Neural-network predictions for real and hypothetical materials (not calculations).

When Al (001) deposited on Mo-terminated MoB2 (0001) is calculated with ML-r2SCAN+rVV10 (remark: this method failed a lab check), the interface separation energy is 4.23 J/m2.
We ran ML-r2SCAN+rVV10 on amorphous Ge8Sn61Te31 (remark: a learned potential made the glass) and found that its density is 5.95 g/cm3.
When O_i in monoclinic Ba3TiNb4O15 (barium titanium niobium oxide) (space group Pc, #7) is calculated with ML-r2SCAN with HSE06 band edges (remark: further charges may be stable), the (+1/0) charge transition level above the VBM is 1.35 eV.
We ran an ML model of a dielectric-dependent hybrid + spin-orbit coupling on Ba0.5Ca0.5Hf0.25Sn0.75O3/SrHf0.5Ge0.5O3 on SrZr0.25Ti0.75O3(001) (remark: this method failed a lab check) and found that its VBM of the first layer relative to the second layer is -0.27 eV.
We ran ML-r2SCAN+rVV10 with HSE06 band edges on the hexagonal GaS (0001)/cubic BaSnO3 (100) heterojunction and found that its VBM of the film relative to the substrate is 0.42 eV.
When monoclinic Ca2HfWO6 (calcium hafnium tungsten oxide) (space group P2_1/c, #14) is calculated with ML-r2SCAN+U and HSE06, the ε(0) is 21.3.
We ran ML-r2SCAN+rVV10 on the Ti2CCl2/1L PtS2 junction and found that its rigid work of separation is 0.24 J/m2.
When monoclinic Mn3ZnHg2Se4S2 (space group P2_1/m, #11) is calculated with ML-HSE06 hybrid DFT, the predicted Eg is 1.38 eV.
We ran ML-r2SCAN with HSE06's shift on amorphous Si42Fe38La20 oxide (remark: a learned potential made the glass; this method failed a lab check) and found that its predicted optical gap E_opt from Tauc extrapolation is 4.57 eV.
We ran ML-r2SCAN+U on the (111) surface of Mn2CrTi2O8 (space group P1) (from the bulk band edges) and found that its E_vac − E_VBM is 5.44 eV.
We ran ML-r2SCAN+D3 on amorphous Ge–Sb–Se–S (22 at.% Ge, 21 at.% Sb, 36 at.% Se and 21 at.% S) (remark: a learned potential made the glass) and found that its predicted band gap excluding tail states is 1.63 eV.
When a neutral Th vacancy in AcThB4C2 (space group R-3m) (Th-rich) is calculated with ML-r2SCAN meta-GGA, the E_form is 3.97 eV.